Values estimated by a neural network for materials that may not exist (not calculations)

Ca2Ir4GaSn3 (P-4m2)
functional: ML-r2SCAN
reflectance (450 nm): 51.4 %